To the reader: each result here is what a machine-learned model estimates the named functional would give, not a calculation or measurement. Some random noise has been added.

For reference, the estimated HSE06 defect-pair binding energy for the nearest-neighbour configuration of a single H atom replacing Ge and the Ta interstitial in SiGe, ordered as zinc blende (the real alloy is random) (remark: all defects neutral) is 2.4 eV.
Question: For Pd(001) on polar orthorhombic hafnia-type ZrO2(110) with an amount of O equivalent to 0.62 ML where the two meet (remark: not checked against measurements), what is the relaxed separation work in estimated r2SCAN? Answer: about 0.99 J/m2.
Turning to the Ir(111)/MoB2(01-12) (rhombohedral MoB2 structure) interface after the addition of a sheet density of 4.6e14 H atoms per cm² (remark: this method has passed no lab check, and failed one on pairs that react), the estimated r2SCAN+rVV10 impurity-modified work of separation amounts to 3.15 J/m².
Modelling Ta at a site normally held by Ce immediately neighbouring a vacancy on the O sublattice in fluorite CeO2 with estimated HSE06, one finds that the defect binding energy (pair and separate parts all uncharged, positive means bound) is about 1.14 eV.
With estimated HSE06, the binding energy (drop in energy from two distant neutral defects to one neutral pair) for Se substituting for As as a nearest neighbour of Ni substituting for Ga in zinc-blende GaAs is 0.7 eV.
Estimated HSE06 binding energy (cost of moving the two defects far apart, all species neutral) for Fe occupying one Ge site immediately neighbouring the Mn_Ge substitutional defect in Ge (Fd-3m): 1.6 eV.
